Crystal  Method  Remark  Valence band offset ΔEv (positive if lower in WSe2) [eV]
R-3m RbHoO2(10-14)/P6_3/mmc WSe2(0001) heterointerface, fit 2  ML-r2SCAN+rVV10 with HSE06 band edges  4f levels left out  -0.19